According to ML-r²SCAN on a learned potential's paths, O vacancy (Vac_O) diffusion in Tl3In5O12 (thallium indium oxide) (Ia-3d) (ion charge: -2, path: the easiest) has an activation energy for migration of 0.66 eV.
According to ML-PBEsol, a (103)-oriented surface of LuTa2C2 (lutetium tantalum carbide) (Immm) has a work function Φ of 3.76 eV.
At the ML-r2SCAN level, the (310) surface of Ca3Pd2Ag9 (Immm) shows a work function Φ of 3.62 eV.
At the ML-r²SCAN with HSE06 band edges level, a substitutional Sb impurity at the Ge site in SnMg2GeN4 (Pmn2_1) (remark: further charges may be stable) shows a (1+/0) defect level above the top of the valence band of 2.65 eV.
According to ML-r²SCAN with HSE06's shift, a-As-Se-Ga-Te (26 at.% Se, 20 at.% Ga and 16 at.% Te, balance As) (remark: a learned potential made the glass; this method failed a lab check) has a predicted Tauc bandgap Eg of 1.02 eV.
According to ML-r2SCAN, Sb2TeSe2 (R3m) has a formation energy from the elements of -0.22 eV per atom.
At the ML-r²SCAN+rVV10 with HSE06 band edges level, a substitutional Al impurity at the Te site in Mg3TeSe2 (Cc) (remark: further charges may be stable) shows a (0/1−) defect level above the top of the valence band of 2.26 eV.
According to an ML model of a dielectric-dependent hybrid + SOC, Pb0.5Ba0.5TiO3/La0.5Y0.5Al0.25Sc0.75O3, pseudomorphic on LaYO3(001) (remark: this method failed a lab check) has a conduction band offset (La0.5Y0.5Al0.25Sc0.75O3 relative to Ba0.5Pb0.5TiO3) of 2.80 eV.
At the ML-r²SCAN with HSE06's shift level, a-Se-S-Si (35 at.% S and 17 at.% Si, balance Se) (remark: a learned potential made the glass; this method failed a lab check) shows a predicted Tauc bandgap Eg of 1.89 eV.
At the ML-r²SCAN with HSE06's shift level, amorphous Al73La22Ti5 oxide (remark: a learned potential made the glass; this method failed a lab check) shows a predicted Tauc bandgap Eg of 4.78 eV.
At the ML-r²SCAN with HSE06 band edges level, ZrGa2 on CdTe(110) (remark: this method failed a lab check) shows an Ec − EF at the interface of 0.09 eV.
According to ML-r2SCAN, Y6As2P3Se (C2/m) has a plasma frequency of 3.34 eV.
At the ML-DD-r²SCANH with spin-orbit coupling level, BiAs3O9 (P-3m1) shows a predicted E_gap of 4.80 eV.
At the ML-r2SCAN level, Ba in Mo at 400 K shows a free energy of grain boundary segregation of -2.55 eV.
At the ML-r2SCAN level, AlCo28B7Pd9 (R-3m) shows a plasma frequency of 3.09 eV.
At the ML-HSE06 level, TaRa2P3O12 (P-31m) shows a predicted E_gap of 5.00 eV.